Estimated by a model fitted to DFT

At the ML-HSE06 hybrid DFT level, C on N's site next to Zn on B's site in h-BN [P63/mmc] shows a binding energy (positive if they attract) (C_N(0) + Zn_B(+1) → C_N–Zn_B(+1)) of 1.29 eV.

At the ML-predicted r2SCAN meta-GGA level, Nb hopping between interstitial positions in monoclinic O2Zr (charge state +5) shows a migration barrier of 2.18 eV.